Approximate values from a learned model

crystal, symmetry, system, theory, remark, result
Cu(111) on rutile-type MgF2(101), -, -, ML-r2SCAN+rVV10 with HSE06 band edges, -, electron barrier height 3.4 eV
GeS2(001) [P21/c] with an Al(100) [Fm-3m] overlayer, -, -, ML-r2SCAN+rVV10 with HSE06 band edges, this method failed a lab check, electron barrier height 1.2 eV
TmCuPb (10-11) surface, #186, -, ML-r2SCAN meta-GGA, -, E_surf 1.3 J/m²
ordered K2.25Na0.75Sb, #65, Sb vacancy defect (VSb), ML-DD-RSH-CAM, further charges may be stable, E(+/0) - E_VBM 1.5 eV
monolayer SnS on ZrSiTe, -, -, ML-r2SCAN+rVV10, -, unrelaxed separation energy per unit area 0.3 J/m²
"amorphous silicon magnesium oxynitride (Mg/(Si+Mg) = 0.19, N/(N+O) = 0.7)", -, -, ML-r2SCAN+rVV10, a learned potential made the glass, dens. 2.9 g/cc
PbSe(110) [Fm-3m]/K2Se3(100) [Cmc21] junction, -, -, ML-r2SCAN+rVV10, this method failed a lab check, work of interfacial separation 0.5 J/m²
Ba6PtAu5, Cmmm, (130) surface, ML-r2SCAN meta-GGA, -, E_surf 0.5 J/m²